Estimates for ideal, clean interfaces

[estimated r2SCAN+rVV10] Al-terminated AlB2(0001)/La(111) interface (remark: this method has passed no lab check, and failed one on pairs that react): ideal work of separation = 2.4 J/m2
[estimated r2SCAN+rVV10] hexagonal CdSe(11-20) covered by Sr2GeSe4(100): ideal work of separation = 0.5 J/m2
[estimated r2SCAN+rVV10] PtGe2(101) covered by Al(100): ideal work of separation = 2.3 J/m2
[estimated r2SCAN+rVV10] In4Sn3O12(001) covered by NbAu2(10-10) (remark: this method failed a lab check: work of separation): ideal work of separation = 3.7 J/m2